# Machine-learning estimates for materials that may not exist (not calculations)

With ML-DFT-r2SCAN, we obtain for a dilute Bi solute in Ir (Fm-3m) an enthalpy of dissolution of the solute from its elemental form of 2.98 eV. Calculations on zinc zirconate (ZnZrO₃) (No. 148) with ML-PBE0 yield a static εr of 21.5. Calculations on Si₀.₄₂Ti₀.₄W₀.₁₈O₂.₁₈ glass with ML-r2SCAN+rVV10 (remark: a learned potential made the glass) yield a gravimetric density of 3.50 g/cc. Calculations on Pt₃Zn deposited on Ge(100) with ML-DFT-r2SCAN yield a γ_int of -0.33 J/m2. With ML-r2SCAN+rVV10, we obtain for Sr-terminated SrSnO₃(010) covered by CuAu(101) (remark: this method failed a lab check) a work of separation of 0.82 J/m2. Calculations on ReRb₂Br₂Cl₄ (No. 139) with ML-r2SCAN+rVV10 yield a me* of 3.4 m0. With ML-r2SCAN+rVV10, we obtain for Tb₄Si₃S₁₂ (No. 14) (remark: 4f levels left out) a predicted energy band gap of 2.67 eV. Calculations on Al₀.₈₄Ca₀.₁₆OxNy glass (N/(N+O) = 0.72) with ML-DFT-r2SCAN (remark: a learned potential made the glass) yield a dielectric constant κ (static) of 10.8. Calculations on a (001)-oriented surface of GeAsS (No. 2) with ML-r2SCAN+rVV10 yield a VBM depth below vacuum of 5.59 eV. With ML-DFT-r2SCAN, we obtain for ZnPdRhZr (No. 216) a predicted energy band gap of 0.00 eV. Calculations on an Al atom occupying a Mg lattice site in magnesium metaborate (MgB₂O₄) (No. 21) with ML-r2SCAN with HSE06 band edges (remark: further charges may be stable) yield an ε(0/1-) − Ev of 6.86 eV. With ML-DFT-r2SCAN, we obtain for a dilute Ru solute in Ga (Fm-3m) an enthalpy of dissolution of the solute from its elemental form of -0.64 eV. With an ML model of a learned potential, we obtain for Ga₀.₃₅Y₀.₃₂Mg₀.₁₉La₀.₁₄O₁.₄₀₅ glass a specific mass of 4.75 g/cc. With ML-r2SCAN+rVV10, we obtain for monolayer GaS on Tl(10-10) an ideal work of separation (unrelaxed) of 0.29 J/m2. With ML-r2SCAN+rVV10 with HSE06 band edges, we obtain for BeSe(110)/Li₂AgSb(100) a valence-band offset (BeSe minus Li₂AgSb) of -2.84 eV. Calculations on Zn₅MoTi₂ (No. 123) with ML-DFT-PBEsol yield a shear modulus μ of 65 GPa.